ScMgO$_{2}$(O$_{2}$) [P$\bar{1}$] by ML-r2SCAN+U -> phonon band centre 393 cm⁻¹
PbNbO$_{4}$F [P222$_{1}$] by ML-DFT-r2SCAN -> phonon band centre 327 cm⁻¹
Al2Te2InAsO [P2221] by ML-r2SCAN+rVV10 -> phonon band centre 219 cm⁻¹
Sc$_{7}$AlCr$_{8}$Bi$_{8}$O$_{48}$ [P$\bar{3}$1c] by ML-r2SCAN+U -> phonon band centre 363 cm⁻¹
CsHg$_{2}$Pd$_{2}$F$_{11}$ [F$\bar{4}$3m] by ML-DFT-r2SCAN -> phonon band centre 223 cm⁻¹
CaLa2O4 [I-42d] by ML-r2SCAN+rVV10 -> phonon band centre 257 cm⁻¹
Sb$_{4}$Te$_{3}$S$_{3}$ [Pmc2$_{1}$] by ML-r2SCAN+rVV10 -> phonon band centre 123 cm⁻¹
AcY$_{21}$Tm$_{2}$O$_{36}$ [P$\bar{1}$] by ML-DFT-r2SCAN -> phonon band centre 318 cm⁻¹
C$_{10}$H$_{4}$Br$_{4}$N$_{2}$ [P31m] by ML-r2SCAN+rVV10 -> phonon band centre 837 cm⁻¹
NaPbO(AsO$_{4}$) [C2/c] by ML-DFT-r2SCAN -> phonon band centre 347 cm⁻¹
Bi$_{2}$GeS$_{5}$ [Cm] by ML-r2SCAN+rVV10 -> phonon band centre 182 cm⁻¹
Sc$_{5}$Si$_{3}$ [P6$_{3}$/mcm] by ML-DFT-r2SCAN -> phonon band centre 222 cm⁻¹
SrTbAgTe$_{3}$ [Cmcm] by ML-r2SCAN+rVV10 -> phonon band centre 94 cm⁻¹
VO(SO4) [Pnma] by ML-r2SCAN+U -> phonon band centre 511 cm⁻¹
La$_{31}$InO$_{32}$Se$_{8}$S$_{16}$ [Cmm2] by ML-DFT-r2SCAN -> phonon band centre 230 cm⁻¹
PbMg(PtO$_{3}$)$_{2}$ [Cmc2$_{1}$] by ML-r2SCAN+U -> phonon band centre 365 cm⁻¹
BaBrF [P4/nmm] by ML-r2SCAN+rVV10 -> phonon band centre 140 cm⁻¹
LiTiO(AsO$_{4}$) [Pnma] by ML-DFT-r2SCAN -> phonon band centre 409 cm⁻¹
CaZn [Cmcm] by ML-DFT-r2SCAN -> phonon band centre 123 cm⁻¹
Cs2(NH3)2C2 [C2/m] by ML-DFT-r2SCAN -> phonon band centre 990 cm⁻¹
KGaH$_{4}$ [Pm$\bar{3}$m] by ML-DFT-r2SCAN -> phonon band centre 716 cm⁻¹
CsTi$_{2}$Sb$_{2}$Te$_{3}$Pd$_{3}$Ru [P2$_{1}$/c] by ML-DFT-r2SCAN -> phonon band centre 131 cm⁻¹
HfZr [Cmcm] by ML-DFT-r2SCAN -> phonon band centre 122 cm⁻¹
CaCu2Fe(PO4)3 [Imma] by ML-r2SCAN+U -> phonon band centre 467 cm⁻¹